crystal & symmetry & method & result \\
\hline
Pt4Ga2Sb & C2/m & ML-r²SCAN & imaginary relative permittivity (2nk) at 633 nm 19.4 \\
Bi4Pt3PdSr2 & P-4m2 & ML-r2SCAN+rVV10 & reflectance at a wavelength of 650 nm 52.9 % \\
Ni2TiScGe4 & P4mm & ML-r²SCAN & electronic density of states at the Fermi level N(EF) 0.575 per eV per atom \\
CrV4Nb3Ra6O23 & F222 & ML-r²SCAN & spontaneous magnetization 0.010 T \\